A fitted model's guesses for possibly hypothetical materials.

When strontium calcium tin silicide (SrCaSnSi<sub>3</sub>) (Fmmm, no. 69) is calculated with ML-DFT-r2SCAN, the states at Fermi level is 0.341 per eV per atom. When AsK<sub>6</sub>O<sub>12</sub>PY<sub>4</sub> (P-42m, no. 111) is calculated with ML-r2SCAN + SOC, the valence spin splitting coefficient α is 0.0262 eV Å.